Surrogate-model predictions

surrogate r²SCAN+rVV10 predicts that P4/nmm HfSiS(001) on a P4₂/mnm NiF₂(100) substrate (remark: this method failed a lab check: work of separation) has a work of separation of 0.43 J/m².
surrogate r²SCAN+rVV10 gives P4/mmm Sr₂Nb₅O₉(001) on a P-62m TaN(10-10) substrate a work of separation of 2.47 J/m².